Estimated by a model fitted to DFT

ZrO2 (space group P21/c), C migration by the vacancy mechanism, monoclinic, on O's site, paired with a vacancy of O, charge -2 | ML-r2SCAN | activation energy for migration: 2.93 eV
cubic BN, interstitial Y [+1] | ML-predicted r2SCAN | migration energy: 1.74 eV